Estimates, from a fitted model

# ML-estimated E_g [eV]; ML-estimated enthalpy of formation from the elements [eV/atom]; ML-estimated tensile modulus [gigapascals]; ML-estimated modulus of rigidity [GPa]
MgTl8Sb2S8: 1.72 -0.47 23.2 9.0
La2Ni0.9Cu0.1O4 (Cmce): 3.47 -3.0 165 64
Zn0.1Mg0.9Be2As2: 1.39 -0.44 107 43.8
LaMg2Sb2: 0.73 -0.8 73 29.8
Sr5Al4Te4S7: 2.89 -1.7 53 20.6
Si4P4Os: 1.78 -0.45 216 89
Rb2NiSb2: 0.48 -0.43 24.9 9.5
Ba3P3S10Cl: 3.58 -1.3 35.1 13.7
Ba2As4(TeS6)3: 2.03 -0.46 29.5 11.9
CsBiO2: 2.90 -1.4 30.7 11.6
Tl2SnBr6: 2.80 -0.9 22.3 8.8
NaCu3TiSe4: 1.79 -0.76 44.1 16.5
Ba2HgS3: 2.43 -1.7 55 21.4
Ge0.75Te0.28Pb0.72Se0.25: 0.45 -0.20 41.9 15.9
RbPr2CuTe4: 1.10 -1.4 45.6 17.9
Cd0.03In0.97Te0.01As0.99: 0.50 -0.28 68 27.4
K2Pd2.85Bi0.15Se4: 1.15 -0.70 26.4 10.1
Sr0.98Ca0.02NbNO2: 1.96 -2.5 232 92
Ba8Al4ZnAsP9: 1.35 -1.1 69 27.9
La3AsO5Br2: 4.12 -3.0 81 31.7
Ba2ScAl0.4Ga0.6Te5: 1.12 -1.4 43.5 17.0
BaTiWO6: 3.31 -2.9 126 49.3
Pr2W4MoO14: 1.40 -2.6 162 63
LiMgAs0.3Sb0.7 (F-43m): 1.16 -0.70 74 31.8